Machine-learning estimates, not calculations

compound  method  remark  work of separation (WoS) [J/m²]
Im-3m W(110) on P63/mmc Tb(10-10)  ML-r2SCAN+rVV10  -  3.35
I4mm BaSrTi<sub>2</sub>O<sub>6</sub>(100) [perovskite (110)] on a R-3m NaInS<sub>2</sub>(10-14) substrate  ML-r2SCAN+rVV10  -  0.64
P6<sub>3</sub>/mmc V<sub>2</sub>AlC(0001) on a Fm-3m PbS(110) substrate  ML-r2SCAN+rVV10  this method failed a lab check: work of separation  2.77
Pm-3n Mo<sub>3</sub>Ge(100) on a P4/nmm TaMoN(001) substrate  ML-r2SCAN+rVV10  -  2.35